Calculated results with some random noise added

HfZrO4 [Pc], Mg on the Hf sublattice paired with Mg on the Hf sublattice at nearest-neighbour distance, an ordered alloy
functional: approximate HSE06
remark: the host may rearrange around Mg_Hf–Mg_Hf(-2)
complex binding energy for total charge -2: 1.14 eV

corundum (Al2O3), interstitial H beside substitutional La on the Al sublattice
functional: approximate HSE06
binding energy (positive if they attract) (Fermi level at mid-gap): 0.74 eV

wurtzite GaN [P63mc], 1NN complex of As on the N sublattice with interstitial F
functional: approximate HSE06
remark: As_N–F_i can rearrange into a lower defect; the host may rearrange around As_N–F_i(+3); F_i can rearrange into a lower defect
binding energy with the Fermi level at the valence band's top: 2.46 eV

monoclinic HfO2, Sn_Hf-Zr_Hf pair
functional: approximate HSE06
binding energy for Sn_Hf(-2) + Zr_Hf(0) → Sn_Hf–Zr_Hf(-2): -0.17 eV

3C-SiC, C in place of one Si atom paired with O on the C site
functional: approximate HSE06
Fermi-level-dependent binding energy at mid-gap: 1.56 eV

α-quartz SiO2 [P3221], aluminum at a silicon site next to zirconium in place of one silicon atom
functional: approximate HSE06
binding energy evaluated at mid-gap: -0.24 eV

InGaZnO4 [P2/m], Zn monovacancy paired with the Si_Ga substitutional defect at nearest-neighbour distance, an ordered alloy
functional: approximate HSE06
complex binding energy with E_F at mid-gap: 0.86 eV

diamond cubic Si [Fd-3m], arsenic replacing a silicon atom paired with a fluorine atom at an interstitial site
functional: approximate HSE06
binding energy (positive if they attract) (As_Si(+1) + F_i(+1) → As_Si–F_i(+2)): -0.26 eV